formula; symmetry; case; method; remark; result
Co₈Ir₆Pd₃Rh₁₄; No. 119; -; ML-DFT-r2SCAN; -; estimated band gap E_g 0.00 eV
hafnium(IV) nitride (Hf₃N₄); No. 62; (100) surface; ML-DFT-r2SCAN; -; surface energy 1.70 J/m2
Au₄GeIn₅Sr₄; No. 2; -; ML-DFT-r2SCAN; -; bulk modulus 53 GPa
barium perchlorate (Ba(ClO₄)₂); No. 14; -; ML-DFT-r2SCAN; -; rigidity modulus 12.9 GPa
Ni₃S₈Ta₂; No. 55; F on the S site; ML-DFT-HSE06; further charges may be stable; ε(0/1-) − E_v 1.23 eV
Se₆Si₂Ti; No. 72; -; ML-DFT-HSE06; -; estimated band gap E_g 1.58 eV
MgAg/c-BN(001) Schottky contact; -; -; ML-r²SCAN with HSE06 band edges; this method failed a lab check; n-type barrier height 2.89 eV
LaMn8AlN16; I4/mmm; -; ML-DFT-r2SCAN; -; bulk modulus 156 GPa
Na₅O₄Sc; No. 59; (110) surface; ML-DFT-r2SCAN; -; surface energy 0.61 J/m2
La5Co2Cu; I4/mcm; (312) surface; ML-DFT-r2SCAN; -; surface energy 0.76 J/m2
Ba2Co3Ge5; C2/c; (010) surface; an ML model of the study of adsorption in HSE06 (starting from r²SCAN's structures); -; ΔE_S* (HSE06) -1.58 eV
Co₂Ge₂LiPd₂Sc; No. 99; (100) surface; ML-DFT-r2SCAN; -; surface energy 1.43 J/m2
Be₁₆C₁₀Ta₃; No. 123; -; ML-DFT-r2SCAN; -; estimated band gap E_g 0.00 eV
hafnium monosilicide/β-Ga₂O₃(010) Schottky contact; -; -; ML-DFT-r2SCAN; -; interface energy E_int -0.57 J/m2
Ca₈N₃NiS₃; No. 136; -; ML-DFT-HSE06; -; estimated band gap E_g 1.03 eV
Ca₅Hg₆; No. 65; -; ML-DFT-r2SCAN; -; unscreened plasma frequency 4.01 eV